Neural-network predictions for materials that may not exist:

ML-r²SCAN gives P1 Pd2 Pt18 Y3 in P1 a CIELAB lightness L* of 81.7.

ML-r²SCAN gives Ti2Cr2SnSiAs2 in P-4m2 a CIELAB lightness L* of 75.9.

ML-r²SCAN predicts that Er1 Ga2 Rh2 in I4/mmm has a CIELAB lightness L* of 78.5.

ML-r²SCAN gives Ga2 Ir2 La1 Y1 in P-3m1 a CIELAB lightness L* of 78.3.

ML-r²SCAN predicts that AlFe15PtRh7 in P4mm has a CIELAB lightness L* of 79.7.

ML-r²SCAN gives Mo1 Nb5 Ta2 in I4/mmm a CIELAB lightness L* of 79.2.

ML-r²SCAN predicts that Al9 Ca2 Ga9 Pd2 Sc6 in Immm has a CIELAB lightness L* of 80.1.

ML-r²SCAN predicts that Pd10 Pt14 Sr7 Y1 in I4/mmm has a CIELAB lightness L* of 80.1.

ML-r²SCAN predicts that Ag2 Al2 Ca1 Mg1 in P-3m1 has a CIELAB lightness L* of 81.6.

ML-r²SCAN predicts that B1 Ca2 Ge1 Pd4 in P-3m1 has a CIELAB lightness L* of 73.1.

ML-r²SCAN gives Cu5 Mg8 Pt10 Sr12 in Pm-3m a CIELAB lightness L* of 79.3.

ML-r²SCAN+rVV10 predicts that F1 Pt1 Te1 in P-1 has a CIELAB lightness L* of 71.0.

ML-r²SCAN predicts that Ag1 In6 Li1 P1 in R3m has a CIELAB lightness L* of 88.2.

ML-r²SCAN predicts that Eu1 Pd2 Sb2 in P4/nmm has a CIELAB lightness L* of 72.9.

ML-r²SCAN predicts that Ag3 Ca4 Zr1 in R-3m has a CIELAB lightness L* of 82.9.

ML-r²SCAN predicts that Ge1 Mo3 Pt4 Si18 Y6 in P2/c has a CIELAB lightness L* of 75.8.

ML-r²SCAN gives YZrSi in P4/nmm a CIELAB lightness L* of 74.4.

ML-r²SCAN gives Al1 Ga1 Ta1 Zn1 in Pmmm a CIELAB lightness L* of 72.9.

ML-r²SCAN gives Ir1 Rh5 in Cmmm a CIELAB lightness L* of 92.2.

ML-r²SCAN predicts that HfZrCSb in P-6m2 has a CIELAB lightness L* of 77.3.

ML-r²SCAN gives Li4 Mo3 Pb2 Si6 Ti9 in P4/mmm a CIELAB lightness L* of 76.9.

ML-r²SCAN predicts that Au1 Ni4 Sr1 in F-43m has a CIELAB lightness L* of 81.0.

ML-r²SCAN+rVV10 gives Ag8 Bi4 Ca1 Sb4 Sc3 in P-42m a CIELAB lightness L* of 77.3.

ML-r²SCAN predicts that Li1 Ni9 Zn2 in P4/mmm has a CIELAB lightness L* of 84.9.